Machine-learning estimates, not calculations

When Fm-3m TaN (100) with a Pm-3m YbIn (111) overlayer is calculated with surrogate r2SCAN+rVV10, the interfacial work of separation is 1.8 J/m2.

When P-31c Ti3O (10-10) with a Pm-3m VIr3 (111) overlayer is calculated with surrogate r2SCAN+rVV10, the interfacial work of separation is 4.7 J/m2.

When Im-3m Li (100) with a P6_3/mmc Cr2AlC (0001) overlayer is calculated with surrogate r2SCAN+rVV10, the interfacial work of separation is 2.2 J/m2.

We ran surrogate r2SCAN+rVV10 on P-3m1 Ni2In3 (0001) with an I4/mmm ZrAl3 (101) overlayer and found that its interfacial work of separation is 2.3 J/m2.

When I4/mcm Fe2B (101) with a Pnma NiSi (011) overlayer is calculated with surrogate r2SCAN+rVV10, the interfacial work of separation is 4.2 J/m2.

We ran surrogate r2SCAN+rVV10 on Fm-3m TiC(100) on Pm-3m TmAu(100) and found that its interfacial work of separation is 2.8 J/m2.

When Pm-3m CsCl (100) with an Im-3m Li (111) overlayer is calculated with surrogate r2SCAN+rVV10 (remark: this method failed a lab check: work of separation), the interfacial work of separation is 0.4 J/m2.

When I4mm Pb2ZrTiO6 (100) [perovskite (110)] with a Fm-3m LiI (110) overlayer is calculated with surrogate r2SCAN+rVV10, the interfacial work of separation is 0.8 J/m2.

We ran surrogate r2SCAN+rVV10 on P6_3/mmc WB2 (0001) with a P6_3/mcm Zr5Si3 (0001) overlayer and found that its interfacial work of separation is 4.7 J/m2.

We ran surrogate r2SCAN+rVV10 on I4_1/amd WB (001) with a P6_3/m Nb3S4 (10-10) overlayer and found that its interfacial work of separation is 2.1 J/m2.

We ran surrogate r2SCAN+rVV10 on C2/m CoGe(100) on R-3m Y2C(0001) and found that its interfacial work of separation is 2.9 J/m2.

We ran surrogate r2SCAN+rVV10 on a Ce (001) coating on Sn-terminated Zr2SnC (0001) (211 MAX structure) (remark: this method has passed no lab check, and failed one on pairs that react) and found that its interfacial work of separation is 2.9 J/m2.

When Pca21 HfO2(100) on R-3m MgCN2(01-12) is calculated with surrogate r2SCAN+rVV10, the interfacial work of separation is 1.1 J/m2.

When a RuAl (110) coating on NbB (010) (CrB structure) is calculated with surrogate r2SCAN+rVV10 (remark: this method has passed no lab check, and failed one on pairs that react), the interfacial work of separation is 4.5 J/m2.

We ran surrogate r2SCAN+rVV10 on P6_3/mmc LaSeF (10-12) with a R-3m RbHoSe2 (0001) overlayer and found that its interfacial work of separation is 0.5 J/m2.

We ran surrogate r2SCAN+rVV10 on Fm-3m HfC (100) with a Pm-3n Nb3Te (100) overlayer and found that its interfacial work of separation is 2.9 J/m2.

We ran surrogate r2SCAN+rVV10 on Pnma MoGe2(100) on I4/mmm In(101) and found that its interfacial work of separation is 1.7 J/m2.

When Fm-3m RbH (100) with an I4/mmm Ba2PbO4 (001) overlayer is calculated with surrogate r2SCAN+rVV10, the interfacial work of separation is 0.7 J/m2.

We ran surrogate r2SCAN+rVV10 on P4/nmm LaCuOSe (100) with a Pm-3n Nb3Pt (110) overlayer (remark: this method failed a lab check: work of separation) and found that its interfacial work of separation is 2.4 J/m2.

When a Sn (100) coating on NaCl (001) (rock salt structure) is calculated with surrogate r2SCAN+rVV10 (remark: this method failed a lab check: a work of adhesion's change between two substrates), the interfacial work of separation is 0.3 J/m2.

We ran surrogate r2SCAN+rVV10 on Fm-3m PbTe (100) with an I4/mcm Pt3Ge (101) overlayer (remark: this method failed a lab check: work of separation) and found that its interfacial work of separation is 1.4 J/m2.

We ran surrogate r2SCAN+rVV10 on P4/mmm BaNb4O6 (001) with a P6_3/mmc PtSn (10-11) overlayer and found that its interfacial work of separation is 1.4 J/m2.

When F-43m YNiSb (110) with a P2_1/c LaTaO4 (001) overlayer is calculated with surrogate r2SCAN+rVV10, the interfacial work of separation is 1.3 J/m2.

We ran surrogate r2SCAN+rVV10 on Fd-3m LaMg2 (111) with a P6_3/mmc Zr (0001) overlayer and found that its interfacial work of separation is 2.5 J/m2.

We ran surrogate r2SCAN+rVV10 on R-3 ZnGeO3 (0001) with a P-6m2 MoP (0001) overlayer (remark: this method failed a lab check: work of separation) and found that its interfacial work of separation is 1.7 J/m2.

We ran surrogate r2SCAN+rVV10 on Fm-3m Rh(100) on P3121 IrGe4(0001) and found that its interfacial work of separation is 4.3 J/m2.

We ran surrogate r2SCAN+rVV10 on P6_3/mmc Na3P (10-10) with a P6/mmm ZrB2 (10-11) overlayer (remark: this method failed a lab check: work of separation) and found that its interfacial work of separation is 1.2 J/m2.

We ran surrogate r2SCAN+rVV10 on Im-3m W(111) on P-3m1 La2O3(01-11) (remark: this method failed a lab check: work of separation) and found that its interfacial work of separation is 1.7 J/m2.

When Im-3m Li(110) on R-3m KYS2(10-14) is calculated with surrogate r2SCAN+rVV10 (remark: this method failed a lab check: work of separation), the interfacial work of separation is 0.6 J/m2.

When P42/n Hf3Ge(100) on Pm-3m TiRe(110) is calculated with surrogate r2SCAN+rVV10, the interfacial work of separation is 4.1 J/m2.

When P4_2/mnm CoGa3 (111) with a Fm-3m Au (110) overlayer is calculated with surrogate r2SCAN+rVV10, the interfacial work of separation is 2.3 J/m2.

We ran surrogate r2SCAN+rVV10 on Fm-3m ZrO2 (111) with a P6_3/mmc WS2 (0001) overlayer and found that its interfacial work of separation is 0.3 J/m2.